Estimated by a model fitted to DFT

monoclinic HfO2, Pd diffusing interstitially, q = +2 / ML-r2SCAN / migration barrier: 3.7 eV
4H-SiC (P63mc), Ag on C's site next to interstitial N / surrogate HSE06 / binding energy for Ag_{C}^{×} + N_{i}^{•} ⇌ (Ag_{C}-N_{i})^{•} (positive if bound): 1.75 eV